Surrogate-model predictions

ML-estimated r²SCAN+rVV10 predicts that Fm-3m YH2(111) on P21/m HfTe3(001) has an ideal work of separation of 1.17 J/m². ML-estimated r²SCAN+rVV10 gives orthorhombic Nb5B6(010) on top of orthorhombic AuSn4(010) an ideal work of separation of 2.96 J/m². ML-estimated r²SCAN+rVV10 predicts that CuAu-type NbIr(110) on top of tetragonal AgLaOS(102) (remark: this method failed a lab check: work of separation) has an ideal work of separation of 2.39 J/m². ML-estimated r²SCAN+rVV10 gives P6/mmm VB2(10-12) on Fm-3m Au(110) an ideal work of separation of 3.17 J/m². ML-estimated r²SCAN+rVV10 predicts that P63/mcm Hf5Ge3(10-11) on Fm-3m ThO2(110) (remark: this method failed a lab check: work of separation) has an ideal work of separation of 1.72 J/m². ML-estimated r²SCAN+rVV10 gives Fm-3m Pd(110) on Immm LiC(101) (remark: this method failed a lab check: work of separation) an ideal work of separation of 1.73 J/m². ML-estimated r²SCAN+rVV10 predicts that cubic LaZn(110) on top of hexagonal Ru(10-10) has an ideal work of separation of 3.73 J/m². ML-estimated r²SCAN+rVV10 gives P63/mmc Mg(0001) on P6322 BaAl2O4(0001) (remark: this method failed a lab check: work of separation) an ideal work of separation of 1.12 J/m². ML-estimated r²SCAN+rVV10 predicts that P-3m1 Sc2C(0001) on Pnma PrScO3(001) (remark: this method failed a lab check: work of separation) has an ideal work of separation of 2.13 J/m². ML-estimated r²SCAN+rVV10 gives cubic CoSi(100) on top of cubic MgPd(100) an ideal work of separation of 3.47 J/m². ML-estimated r²SCAN+rVV10 gives inverse perovskite Ti3AlN(100) on top of cation-ordered rock-salt Li3NbO4(100) (remark: this method failed a lab check: work of separation) an ideal work of separation of 2.48 J/m². ML-estimated r²SCAN+rVV10 predicts that P-6m2 WN(10-10) on R-3m NaErS2(0001) (remark: this method failed a lab check: work of separation) has an ideal work of separation of 0.4 J/m². ML-estimated r²SCAN+rVV10 gives cubic LuMg(111) on top of NaCl-type PaN(111) an ideal work of separation of 2.4 J/m². ML-estimated r²SCAN+rVV10 gives Nb(110) on YAlO3(001) (orthorhombic perovskite structure) (remark: this method failed a lab check: a work of adhesion's change between two substrates) an ideal work of separation of 2.08 J/m². ML-estimated r²SCAN+rVV10 gives cubic TaIr3(100) on top of hexagonal MoS2(0001) (remark: this method failed a lab check: work of separation) an ideal work of separation of 1.85 J/m². ML-estimated r²SCAN+rVV10 gives cubic LuS(100) on top of cubic AlAs(100) (remark: this method failed a lab check: work of separation) an ideal work of separation of 1.14 J/m². ML-estimated r²SCAN+rVV10 gives hexagonal Pt2Si3(0001) on top of orthorhombic Ag2SO4(111) (remark: this method failed a lab check: work of separation) an ideal work of separation of 1.46 J/m². ML-estimated r²SCAN+rVV10 predicts that tetragonal HfH2(101) on top of rhombohedral SrZrN2(10-14) (remark: this method failed a lab check: work of separation) has an ideal work of separation of 1.15 J/m². ML-estimated r²SCAN+rVV10 predicts that fcc Cu(100) on top of cubic HoTl(111) has an ideal work of separation of 2.37 J/m². ML-estimated r²SCAN+rVV10 predicts that P6/mmm YSi2(11-20) on P21/m V2O5(001) (remark: this method failed a lab check: work of separation) has an ideal work of separation of 1.47 J/m². ML-estimated r²SCAN+rVV10 gives I4/mcm Fe2B(211) on Fm-3m ScS(100) an ideal work of separation of 2.04 J/m². ML-estimated r²SCAN+rVV10 predicts that P63/mmc PtSb(10-10) on P63/mmc Sr(10-11) has an ideal work of separation of 1.94 J/m². ML-estimated r²SCAN+rVV10 predicts that a Ca(111) coating on Ti2N(101) (anti-rutile type) (remark: this method has passed no lab check, and failed one on pairs that react) has an ideal work of separation of 1.76 J/m². ML-estimated r²SCAN+rVV10 predicts that cubic TiN(100) on top of hexagonal Pm(0001) has an ideal work of separation of 1.78 J/m². ML-estimated r²SCAN+rVV10 predicts that I41/amd Sn(110) on P63/mmc MnTe(0001) (remark: this method failed a lab check: work of separation) has an ideal work of separation of 0.64 J/m². ML-estimated r²SCAN+rVV10 gives hexagonal Ru(0001) on top of monoclinic MgMoO4(110) (remark: this method failed a lab check: work of separation) an ideal work of separation of 0.9 J/m². ML-estimated r²SCAN+rVV10 predicts that CrB-type TaB(010) on top of cubic NbC(100) has an ideal work of separation of 6.18 J/m². ML-estimated r²SCAN+rVV10 predicts that hexagonal Mn5Ge3(10-10) on top of bixbyite Lu2O3(110) (remark: this method failed a lab check: work of separation) has an ideal work of separation of 1.32 J/m². ML-estimated r²SCAN+rVV10 gives delafossite PtCoO2(0001) on top of hexagonal BaAg5(0001) an ideal work of separation of 3.52 J/m². ML-estimated r²SCAN+rVV10 predicts that tetragonal TiAl3(001) on top of cubic PtSn2(110) has an ideal work of separation of 2.3 J/m². ML-estimated r²SCAN+rVV10 predicts that CsCl-type TiTc(110) on top of zircon-type HfSiO4(100) (remark: this method failed a lab check: work of separation) has an ideal work of separation of 1.4 J/m². ML-estimated r²SCAN+rVV10 gives P4/mcc TaTe4(100) on Cmce P(010) (remark: this method failed a lab check: work of separation) an ideal work of separation of 0.24 J/m².